# Predictions of a model fitted to DFT for possibly hypothetical materials

According to ML-r2SCAN, a (10-11)-oriented La2Fe9Si8 surface [No. 166] has a work function of 3.75 eV. According to ML-r2SCAN, the (110) surface of YHf3Ir2 [Fd-3m] has a work function of 3.48 eV. At the ML-HSEsol level, Mg3ZnSe4 [I-42m] (remark: without LO-TO splitting) shows a top optical phonon of 303 cm⁻¹. According to ML-r²SCAN+U, AgNiLa9F30 [No. 2] has a shear modulus of 34.9 GPa. At the ML model of a dielectric-dependent hybrid + SOC level, β-Al0.5Ga1.5O3/β-AlIn0.5Ga0.5O3 on β-In0.25Ga1.75O3(010) (remark: this method failed a lab check) shows an electron barrier from the first layer into the second of -0.32 eV. According to ML-r2SCAN, Nb3Se [No. 63] has a resistivity at 300 K of 53 μΩ cm. At the ML-r2SCAN level, C13H22O5 [No. 2] shows a static permittivity of 3.70. At the ML-r2SCAN level, a (010)-oriented Cs3SbS4 surface [No. 31] shows an ionization potential of 4.39 eV. At the ML-HSE06 level, Mg on Cu's site in CuZn2GaS4 [I-42m] (remark: further charges may be stable) shows a transition level above valence band (+1/0) of 2.61 eV. According to ML-r2SCAN, Sc3Au2In4 [No. 12] has a shear modulus of 39.4 GPa. According to ML-r²SCAN+U, a (112)-oriented Li2BF4 surface [No. 91] has an ionization potential of 6.72 eV. According to ML-HSE06 + SOC, the In0.1875Al0.6875Ga0.125N/In0.125Al0.875N heterojunction on a (10−10) AlN substrate (remark: this method failed a lab check) has an electron barrier from the first layer into the second of 0.39 eV.